Neural-network predictions for possibly hypothetical materials:

Task: estimate the ML-DFT-r2SCAN result for the (01-15) surface of Pb2TcSnO6 (R3).
Answer: surface formation energy 0.8 J m-2

Q: What does ML-r2SCAN+rVV10 give for TlGaCl4 (#62)?
A: The enthalpy of formation is -1.4 eV/atom.

Task: estimate the ML-DFT-r2SCAN result for a (21-30)-oriented surface of AlAs (#186) (from the bulk band edges).
Answer: ionization energy 5.5 eV

Task: estimate the ML-DFT-r2SCAN result for Te3Se (#151).
Answer: optical dielectric constant calculated with r2SCAN 25